Predictions of a model fitted to DFT for possibly hypothetical materials (not simulated directly)

compound & symmetry & functional & DOS at the Fermi level [per eV per atom] \\
\hline
GaIr3Si2 & P6/mmm & ML-r²SCAN & 0.27 \\